Machine-learning estimates, not calculations

Q: What does ML-estimated r2SCAN+rVV10 give for LaRu2(100) (Fd-3m) on a Cu3Au(100) (Pm-3m) substrate?
A: The work of separation W_sep is 3.41 J/m^2.

Q: What does ML-estimated r2SCAN+rVV10 give for Ta2Ni(211) (I4/mcm) on a CuS(0001) (P6_3/mmc) substrate?
A: The work of separation W_sep is 4.19 J/m^2.

Task: estimate the ML-estimated r2SCAN+rVV10 result for Mo(100) (Im-3m) on a SrPd5(10-10) (P6/mmm) substrate.
Answer: work of separation W_sep 4.53 J/m^2

Task: estimate the ML-estimated r2SCAN+rVV10 result for Ni3B(010) (Pnma) on a MoP(0001) (P-6m2) substrate.
Answer: work of separation W_sep 5.09 J/m^2

Task: estimate the ML-estimated r2SCAN+rVV10 result for Ni3Si(110) (Pm-3m) on a Rb2SnCl6(110) (Fm-3m) substrate (remark: this method failed a lab check: work of separation).
Answer: work of separation W_sep 1.26 J/m^2

Q: What does ML-estimated r2SCAN+rVV10 give for Hf3AlN(001) (Cmcm) on a Zr3GeO8(101) (I-42m) substrate (remark: this method failed a lab check: work of separation)?
A: The work of separation W_sep is 2.71 J/m^2.

Task: estimate the ML-estimated r2SCAN+rVV10 result for WC(10-10) (P-6m2) on a TiPtGe(110) (F-43m) substrate (remark: this method failed a lab check: work of separation).
Answer: work of separation W_sep 3.77 J/m^2

Task: estimate the ML-estimated r2SCAN+rVV10 result for NbB(001) (Cmcm) on a V2AlC(0001) (P6_3/mmc) substrate.
Answer: work of separation W_sep 4.66 J/m^2